Estimates, from a fitted model

For each compound: ML-estimated electron affinity [eV]; ML-estimated zero-frequency dielectric constant; ML-estimated maximum zone-centre phonon frequency [cm^-1]; ML-estimated band gap [electronvolts]; ML-estimated ε_∞
SbH3: 2.69, 5.4, 2600, 4.22, 4.3
ZnH4C4S4Ir6: 4.44, 10.8, 2100, 1.72, 7.8
NH18Si2C6AsF2: 1.67, 3.92, 3100, 5.44, 2.5
Zn0.6Sn1.4N2: 4.38, 16.5, 670, 1.44, 7.3
CsAg: 1.68, 8.2, 110, 2.31, 5.8
As5Be3S10: 3.68, 11.2, 610, 2.40, 6.3
ZnSbS2: 3.96, 22.9, 340, 1.75, 9
FeInAsP: 4.47, 22.0, 370, 0.27, 16
Ca3Se2O7: 1.32, 8.5, 820, 4.97, 3.1
CH5N2SnCl3: 3.41, 7.1, 3000, 3.42, 3.1
I4/mmm W2Ba3N6: 1.78, 20.4, 920, 1.70, 6.6
Fm-3m Ba0.99Ca0.01O: 0.63, 53, 170, 4.28, 3.8
Pnma NF3: 2.08, 3.05, 1500, 9.69, 1.8
CaSe0.9Te0.1: 2.48, 10.5, 210, 3.82, 5.1
BiH5CI3N2: 3.93, 8.6, 2900, 1.50, 4.6
Sr0.98Ba0.02Se: 2.05, 9.4, 150, 3.92, 4.6
SrGe2Se4: 3.36, 13.1, 280, 1.97, 6.8
Ba3P2: 1.91, 25.0, 230, 1.09, 9
Ca0.99Mg0.01Se: 2.33, 10.0, 190, 4.14, 4.9
Tb2N3: 2.63, 22.8, 880, 1.29, 8
LaKSiS4: 2.46, 11.0, 540, 3.86, 4.7
GeO: 3.72, 14.2, 570, 1.97, 6.1
CsN2Sb: 1.90, 9.6, 970, 2.59, 4.3
Pnma Pb0.94Si0.06F2: 2.11, 39.6, 480, 5.19, 3.4